Surrogate-model predictions

Crystal, Symmetry, System, Method, Remark, Result
SiC, P63mc, "F_Si-V_Si pair [+1], 4H", ML-estimated HSE06, -, migration enthalpy 7.11 eV
"Hf0.5Zr0.5O2 in hafnia's polar orthorhombic form, with Hf and Zr in alternate (001) planes", -, Li_Zr substitution paired with a H_i interstitial, estimated HSE06, -, "binding energy, neutral complex from neutral partners 5.15 eV"
alpha-Al2O3, R-3c, nearest-neighbour configuration of Sr occupying one Al site and Sn on the Al sublattice, ML-estimated HSE06, -, fixed-charge binding energy (q = +2) 0.01 eV
monoclinic HfO2, -, H_i-Li_i complex, ML-predicted HSE06, shallow levels aren't counted, +2/0 transition level relative to the CBM (downward) 1.98 eV
wurtzite GaN, P63mc, C_Ga-F_N pair, estimated HSE06, shallow levels aren't counted, position of the +3/+1 level above the VBM 1.98 eV
hexagonal La2O3, -, single As atom replacing O in the first coordination shell of the S-on-O substitution, surrogate HSE06, -, complex binding energy for total charge -1 0.45 eV
quartz (SiO2), P3221, Si vacancy with substitutional C on the O site as its nearest neighbour, ML-predicted HSE06, shallow levels aren't counted, transition level above valence band (+1/0) 3.84 eV
silicon, -, N at a site normally held by Si and an extra Cr atom between lattice sites side by side, ML-predicted HSE06, -, binding energy with the Fermi level at the conduction band's bottom 1.89 eV